Estimated by a model fitted to DFT

Q: What does estimated r2SCAN+rVV10 give for P2/c InNbO4(010) on P212121 ZnO2H2(001)?
A: The work of separation is 1.73 J m-2.